Estimates for ideal, clean interfaces

With ML-predicted r2SCAN+rVV10, we obtain for PtSn (10-10) [P6_3/mmc]/HfIr3 (110) [Pm-3m] a separation work of 3.66 J/m2.

Calculations on FePt (001) [P4/mmm]/Ba2Bi2O5 (100) [P2_1/c] with ML-predicted r2SCAN+rVV10 (remark: this method failed a lab check: work of separation) yield a separation work of 1.66 J/m2.

Calculations on Ir (110) [Fm-3m]/SnS (100) [Pnma] with ML-predicted r2SCAN+rVV10 (remark: this method failed a lab check: work of separation) yield a separation work of 2.47 J/m2.

Calculations on La2BiO2 (101) [I4/mmm]/Cs2O (0001) [R-3m] with ML-predicted r2SCAN+rVV10 (remark: this method failed a lab check: work of separation) yield a separation work of 0.29 J/m2.

Calculations on Fd-3m NdPt2(111) on Cmcm CaAg(010) with ML-predicted r2SCAN+rVV10 yield a separation work of 2.1 J/m2.

Calculations on SrPd5 (10-10) [P6/mmm]/MgO (100) [Fm-3m] with ML-predicted r2SCAN+rVV10 (remark: this method failed a lab check: work of separation) yield a separation work of 0.98 J/m2.

With ML-predicted r2SCAN+rVV10, we obtain for TiTc (100) [Pm-3m]/TiSi (110) [Pnma] a separation work of 4.86 J/m2.

Calculations on Fe3Al2Si4 (010) [Cmcm]/HfS3 (001) [P2_1/m] with ML-predicted r2SCAN+rVV10 (remark: this method failed a lab check: work of separation) yield a separation work of 1.73 J/m2.

With ML-predicted r2SCAN+rVV10, we obtain for HoS (100) [Fm-3m]/K3OI (100) [Pm-3m] (remark: this method failed a lab check: work of separation) a separation work of 1.36 J/m2.

Calculations on MoO2 (001) [P4_2/mnm]/InTe (100) [Fm-3m] with ML-predicted r2SCAN+rVV10 yield a separation work of 0.91 J/m2.

With ML-predicted r2SCAN+rVV10, we obtain for Cr3C (001) [Pnma]/MgSiN2 (100) [Pna2_1] (remark: this method failed a lab check: work of separation) a separation work of 3.85 J/m2.

Calculations on Si3Ge (112) [P-4m2] [diamond structure (110)]/KMgH3 (110) [Pm-3m] with ML-predicted r2SCAN+rVV10 yield a separation work of 1.63 J/m2.

Calculations on HfB12 (110) [Fm-3m]/GdAlO3 (001) [Pnma] with ML-predicted r2SCAN+rVV10 (remark: this method failed a lab check: work of separation) yield a separation work of 2.93 J/m2.

Calculations on La2BiO2 (101) [I4/mmm]/Al (100) [Fm-3m] with ML-predicted r2SCAN+rVV10 yield a separation work of 1.21 J/m2.

With ML-predicted r2SCAN+rVV10, we obtain for Pnma PdSi(101) on Fm-3m Al(111) a separation work of 2.21 J/m2.

Calculations on FeAl3Si2 (100) [Pbcn]/Zr (10-11) [P6_3/mmc] with ML-predicted r2SCAN+rVV10 yield a separation work of 3.51 J/m2.